Mg3UAl9Ni5Ge2 [P4mm] by ML-r²SCAN -> width of the widest forbidden frequency range between phonon bands 8 cm-1
SrSnSi [P-6m2] by ML-r²SCAN -> width of the widest forbidden frequency range between phonon bands 76 cm-1
NaRbS [Pnma] by ML-r²SCAN+rVV10 -> width of the widest forbidden frequency range between phonon bands 7 cm-1
Zn2SO3F2 [P2/m] by ML-r²SCAN -> width of the widest forbidden frequency range between phonon bands 228 cm-1